Surrogate-model predictions

At the ML-estimated r2SCAN+rVV10 level, a fluorite-type PtIn₂(110)/orthorhombic V₃B₄(001) stack shows a work of separation of 2.92 J/m². According to ML-estimated r2SCAN+rVV10, a cubic Laves phase LuIr₂(100)/orthorhombic ZrSi(010) stack has a work of separation of 4.36 J/m².